Estimates, from a fitted model

# ML-estimated longitudinal acoustic velocity [km s⁻¹]; ML-estimated bulk modulus K [gigapascals]
F$_3$Sn: 3.8 36.7
RbCS$_3$: 2.9 12.5
BeBa$_2$P$_2$: 4.2 43.0